According to ML-r²SCAN+rVV10, amorphous GaGeSi (atomic ratio Ga:Ge:Si = 32:13:55) (remark: a learned potential made the glass) has an average distance between bonded atoms of 2.476 Å.

At the ML-r²SCAN+U level, CaLaNiO4 [I4mm, No. 107] shows a 12 component of the elastic stiffness tensor in Voigt notation of 83 GPa.

According to ML-r2SCAN, Ni9SnGe2 [P4/mmm, No. 123] has a Re ε_r at 633 nm wavelength of -16.1.

According to ML-r2SCAN, Mg3Mn4Be12PbO20 [R3m, No. 160] has an effective mass of holes in the a–b plane of 2.11 m_e.